# Estimates from a network trained on simulations for real and hypothetical materials (not simulated directly)

1. orthorhombic YCu<sub>2</sub>ZnGa intermetallic [Imm2]: ML-DFT-r2SCAN predicted band gap 0.00 eV
2. orthorhombic Y<sub>4</sub>ON [Imma]: ML-DFT-r2SCAN predicted band gap 0.00 eV